Machine-learning estimates for known or invented materials.

| formula | symmetry | system | functional | remark | result |
|---|---|---|---|---|---|
| orthorhombic ordered Nb4Ga5Si1.5Ge1.5 | Imm2 | - | ML-DFT-PBEsol | - | ρ(300 K) 50 μΩ·cm |
| fluorite-structured NiSi2(111) with a Ru(0001) overlayer | - | - | ML-r2SCAN+rVV10 | this method failed a lab check | work of separation 4.1 J/m^2 |
| N-terminated diamond(111)–LaSe interface | - | - | ML-DFT-r2SCAN | - | interface energy per unit area 3.7 J/m^2 |
| TmAgSn | P63mc | neutral Tm vacancy, Tm-rich | ML-DFT-r2SCAN | - | formation enthalpy 2.8 eV |
| amorphous Hf0.55Zr0.18Ta0.15Si0.12Ox | - | - | ML-r2SCAN with HSE06's shift | a learned potential made the glass; this method failed a lab check | predicted Tauc gap 5.1 eV |
| amorphous Y0.74Si0.18Ti0.08Ox | - | - | ML-DFT-HSE06 | a learned potential made the glass | predicted bandgap with tail states 4.8 eV |
| amorphous SiO2/HfO2 stack with an oxide layer whose cations are 75% cesium and 25% aluminum | - | - | ML-DFT-r2SCAN | a learned potential made the glass; this method failed a lab check; the HfO2 is largely crystalline | Vth shift -1.75 V |
| tetragonal ordered La2PoTe0.75Se2.25 | I4/mmm | T/K = 300 | ML-DFT-r2SCAN | - | isotopically pure lattice thermal conductivity 2.0 W/m-K |